# Output of a DFT surrogate for real and hypothetical materials

Task: estimate the ML-r²SCAN result for P4GeSb2Se (I-42m).
Answer: high-frequency dielectric constant 14.3

Task: estimate the ML-HSE result for Ca₂WN₃ (P1̄, triclinic).
Answer: high-frequency dielectric constant 5.57

Task: estimate the ML-HSE result for Ca₃BP₃ (P4/mmm, tetragonal).
Answer: high-frequency dielectric constant 7.13

Task: estimate the ML-r²SCAN and r²SCAN+rVV10 result for C11H11ClO3 (C2).
Answer: high-frequency dielectric constant 2.79

Task: estimate the ML-r²SCAN result for CaMg₂Cd₆O₉ (P1̄, triclinic).
Answer: high-frequency dielectric constant ε∞ (r2SCAN) 4.80

Task: estimate the ML-HSE result for NaCaAsO₄ (R3m, rhombohedral).
Answer: high-frequency dielectric constant 2.66

Q: What does ML-HSE give for Li₃Gd₂Al₂FeO₉ (P3m1, trigonal)?
A: The high-frequency dielectric constant is 3.61.

Q: What does ML-HSE give for CsIn₆SiTeS₈ (P1̄, triclinic)?
A: The high-frequency dielectric constant is 5.50.

Q: What does ML-r²SCAN give for SrZr₂O₅ (Cmcm, orthorhombic)?
A: The high-frequency dielectric constant is 3.80.

Task: estimate the ML-HSE result for NbCr₈Si₈Sb₇O₄₈ (Pbca, orthorhombic).
Answer: high-frequency dielectric constant 3.78

Task: estimate the ML-r²SCAN result for Ba₄Sc₇HfZr₄AsSe₂₃ (P1, triclinic).
Answer: high-frequency dielectric constant ε∞ (r2SCAN) 7.51

Task: estimate the ML-HSE result for Mn4C2SeS (I-4).
Answer: high-frequency dielectric constant 10.3

Task: estimate the ML-r²SCAN result for Sr₂₃Sn₄VO₃₂ (Cmmm, orthorhombic).
Answer: high-frequency dielectric constant ε∞ (r2SCAN) 3.65

Task: estimate the ML-r²SCAN result for CuTiO₃ (copper titanate) (P4mm, tetragonal).
Answer: high-frequency dielectric constant ε∞ (r2SCAN) 6.27

Q: What does ML-r²SCAN give for La5Al3Tl2P10 (I-42d)?
A: The high-frequency dielectric constant is 13.0.

Task: estimate the ML-r²SCAN result for NaPtF₅ (C2/c, monoclinic).
Answer: high-frequency dielectric constant 2.63

Q: What does ML-HSE give for Ca₃Y(BO₃)₃ (R3̄, rhombohedral)?
A: The high-frequency dielectric constant is 2.87.

Task: estimate the ML-r²SCAN result for Ac₆TeO₁₂ (R3̄, rhombohedral).
Answer: high-frequency dielectric constant ε∞ (r2SCAN) 3.93

Q: What does ML-r²SCAN give for Rb5NpO6 (C2/m)?
A: The high-frequency dielectric constant ε∞ (r2SCAN) is 3.22.

Q: What does ML-HSE06, on the structure from r²SCAN+U give for Li₂Mn₃Zn₂Sb₂O₁₀ (P1̄, triclinic)?
A: The high-frequency dielectric constant is 3.90.

Q: What does ML-HSE give for K₂HoInGaSn₅Au (I4̄2d, tetragonal)?
A: The high-frequency dielectric constant is 18.3.

Q: What does ML-r²SCAN give for ZnSiO₃ (zinc metasilicate) (Pbcn, orthorhombic)?
A: The high-frequency dielectric constant is 2.94.

Q: What does ML-r²SCAN give for CaC₄O₄ (calcium squarate) (I4/mcm, tetragonal)?
A: The high-frequency dielectric constant ε∞ (r2SCAN) is 3.20.

Q: What does ML-r²SCAN give for Bi3In5S12 (C2/m)?
A: The high-frequency dielectric constant is 8.9.

Q: What does ML-r²SCAN+U and HSE06 give for Cs₂SnF₆ (cesium hexafluorostannate) (Fm3̄m, cubic)?
A: The high-frequency dielectric constant is 2.01.

Q: What does ML-r²SCAN give for NASICON-type RbZr₂(AsO₄)₃?
A: The high-frequency dielectric constant is 3.00.

Q: What does ML-HSE give for Mg₂Cu(PO₄)₂ (C2/m, monoclinic)?
A: The high-frequency dielectric constant is 2.73.

Q: What does ML-r²SCAN and HSE06 give for K5CuBr8 (I-4)?
A: The high-frequency dielectric constant is 3.68.

Task: estimate the ML-r²SCAN result for BaHf(PO4)2 (I-4).
Answer: high-frequency dielectric constant ε∞ (r2SCAN) 3.29

Task: estimate the ML-r²SCAN and HSE06 result for MnAgGeF₅ (Fddd, orthorhombic).
Answer: high-frequency dielectric constant 2.70

Task: estimate the ML-HSE result for ordered Hf₀.₁₂₅Ti₀.₈₇₅CrCuO₆ (P1̄, triclinic).
Answer: high-frequency dielectric constant 4.67

Q: What does ML-r²SCANh give for CaMgHN (C2/c, monoclinic)?
A: The high-frequency dielectric constant is 4.48.